| formula | symmetry | case | method | result |
|---|---|---|---|---|
| Ca3Ir(CN)3 | P6_3/m | (0001)-oriented surface, from the bulk band edges | ML-hybrid DFT (HSE06) | VBM depth below vacuum 3.51 eV |
| GaAsSe3 | Cmc2_1 | - | ML-hybrid DFT (HSE06) | E_f -0.38 eV atom⁻¹ |